| Formula | Space group | Method | Remark | ω_max(Γ) [cm⁻¹] |
|---|---|---|---|---|
| rhombohedral Ni₇Sn₂Po₂O₁₇ | R3 | ML-r²SCAN | without LO-TO splitting | 646 |